Estimates for ideal, clean interfaces

Task: estimate the surrogate r2SCAN+rVV10 result for orthorhombic NiGe(011) with a cubic Ca(111) overlayer.
Answer: work of separation per unit area 2.4 J/m²

Task: estimate the surrogate r2SCAN+rVV10 result for face-centered cubic Pt(111) with an orthorhombic YGe(001) overlayer.
Answer: work of separation per unit area 3.65 J/m²

Q: What does surrogate r2SCAN+rVV10 give for Pm-3m ThRh3(111) on R-3 La4Ti3O12(0001) (remark: this method failed a lab check: work of separation)?
A: The work of separation per unit area is 1.95 J/m².

Q: What does surrogate r2SCAN+rVV10 give for R-3m Sb(0001) on P63/mmc MoTe2(0001) (remark: this method failed a lab check: work of separation)?
A: The work of separation per unit area is 0.28 J/m².

Task: estimate the surrogate r2SCAN+rVV10 result for hexagonal Ru(0001) with a cubic CoAl(110) overlayer.
Answer: work of separation per unit area 4.61 J/m²

Task: estimate the surrogate r2SCAN+rVV10 result for Im-3m W(110) on Fd-3m LuIr2(110).
Answer: work of separation per unit area 5.05 J/m²

Q: What does surrogate r2SCAN+rVV10 give for L12 ScRh₃(110) with a face-centered cubic Ac(110) overlayer?
A: The work of separation per unit area is 3.83 J/m².

Q: What does surrogate r2SCAN+rVV10 give for cubic SiGe(110) with a C49 HfGe₂(021) overlayer (remark: this method failed a lab check: work of separation)?
A: The work of separation per unit area is 1.86 J/m².

Q: What does surrogate r2SCAN+rVV10 give for F-43m CuBr(111)A on R-3m NaLuS2(0001)?
A: The work of separation per unit area is 0.48 J/m².

Q: What does surrogate r2SCAN+rVV10 give for CuAu-type NbIr(101) with a hexagonal Ho(10-10) overlayer?
A: The work of separation per unit area is 3.67 J/m².

Q: What does surrogate r2SCAN+rVV10 give for Mn5Si3-type Ti₅Si₃(0001) with a face-centered cubic Pd(111) overlayer?
A: The work of separation per unit area is 4.73 J/m².

Q: What does surrogate r2SCAN+rVV10 give for loellingite FeAs₂(010) with an orthorhombic RuP₂(010) overlayer?
A: The work of separation per unit area is 3.56 J/m².

Task: estimate the surrogate r2SCAN+rVV10 result for trigonal ZrSe₂(0001) with a C11b TaNi₂(110) overlayer (remark: this method failed a lab check: work of separation).
Answer: work of separation per unit area 1.33 J/m²

Q: What does surrogate r2SCAN+rVV10 give for Fm-3m MgO(100) on P4/nmm PbClF(001)?
A: The work of separation per unit area is 0.36 J/m².

Task: estimate the surrogate r2SCAN+rVV10 result for Re(0001) bonded to VB(101) (CrB type) (remark: this method has passed no lab check, and failed one on pairs that react).
Answer: interface separation energy 4.83 J/m²

Q: What does surrogate r2SCAN+rVV10 give for hexagonal BaAg₅(0001) with a hexagonal CuS(0001) overlayer?
A: The work of separation per unit area is 1.76 J/m².

Q: What does surrogate r2SCAN+rVV10 give for cubic RuAl(110) with a body-centered cubic V(111) overlayer?
A: The work of separation per unit area is 4.44 J/m².

Task: estimate the surrogate r2SCAN+rVV10 result for Im-3m Li(111) on Fm-3m Na2O(111) (remark: this method failed a lab check: work of separation).
Answer: work of separation per unit area 0.75 J/m²

Q: What does surrogate r2SCAN+rVV10 give for Fd-3m Bi2Ir2O7(110) on P4/nmm ZrS(001)?
A: The work of separation per unit area is 1.9 J/m².

Q: What does surrogate r2SCAN+rVV10 give for orthorhombic CdP₂(100) with a rhombohedral MgTiO₃(01-12) overlayer?
A: The work of separation per unit area is 0.86 J/m².

Task: estimate the surrogate r2SCAN+rVV10 result for orthorhombic Gd₃NbO₇(100) with a cubic K₂O(110) overlayer.
Answer: work of separation per unit area 2.02 J/m²

Q: What does surrogate r2SCAN+rVV10 give for Pm-3m SrHg(110) on P-6m2 TaN(10-10)?
A: The work of separation per unit area is 1.7 J/m².

Q: What does surrogate r2SCAN+rVV10 give for tetragonal Mo₂N(001) with a cubic ScSe(100) overlayer?
A: The work of separation per unit area is 1.66 J/m².

Q: What does surrogate r2SCAN+rVV10 give for monoclinic Cu₂GeSe₃(010) with a tetragonal ZnSiAs₂(110) overlayer?
A: The work of separation per unit area is 1.5 J/m².